LaSn$_{3}$/InGaP$_{2}$ (110) interface by ML-r²SCAN => interface energy per unit area 0.15 J/m2